# Machine-learning estimates for known or invented materials

- Zn₄Fe₆Te₁₃ (I4̄3m): ML-HSE06 estimated band gap 1.22 eV
- C₁₆H₁₂O₅Re (P1̄): ML-HSE06 estimated band gap 3.16 eV
- O10H14Cu2I2N4Se2 (P21/c): ML-HSE06 estimated band gap 3.86 eV
- Zn₂SSe (P3m1): ML-HSE06 estimated band gap 2.74 eV
- Na₆Lu₂CoGeSe₈ (P3₁): ML-DD-RSH-CAM with spin-orbit coupling estimated band gap 2.36 eV
- LaRhO₃ (P1): ML-HSE06 estimated band gap 1.89 eV
- UPu4O10 (I4/m): ML-HSE06 estimated band gap 0.53 eV
- LiMn4Se8 (F-43m): ML-HSE06 estimated band gap 0.00 eV
- RaV2TeAu5O10 (P-1): ML-HSE06 estimated band gap 1.00 eV
- Ni₇InAs₂ (P6̄2m): ML-HSE06 estimated band gap 0.00 eV
- MgCrO4 (Pnma): ML-HSE06 estimated band gap 3.87 eV
- Ti(CN₂)₂ (Pn3̄m): ML-HSE06 estimated band gap 2.79 eV
- Sr₂MgZn₂Si₂H₁₀ (P1̄): ML-DD-RSH-CAM with spin-orbit coupling estimated band gap 2.99 eV
- CdNi2Te3 (P-3m1): ML-HSE06 estimated band gap 0.00 eV
- BaGe₂Te₃ (Pmc2₁): ML-HSE06 estimated band gap 1.17 eV
- Tl₂La₁₀Os₂At₁₇ (C2/m): ML-HSE06 estimated band gap 0.45 eV